# Neural-network predictions for possibly hypothetical materials (not calculations)

crystal, space group, theory, remark, result
Y4Ag3IrO7, I4/mmm, ML-r²SCAN, -, CIELAB lightness L* 53
triclinic Zn15H14BrNO3, P-1, ML-r²SCAN+rVV10, -, effective hole mass for density of states calculations 2.4 m_e
orthorhombic Ba2MnTiSe5, Cmc21, ML-r²SCAN+rVV10, -, effective hole mass for density of states calculations 3.6 m_e
Sc2C(0001) deposited on YScO3(001), -, ML-r²SCAN+rVV10 with HSE06 band edges, this method failed a lab check, φBp 4.6 eV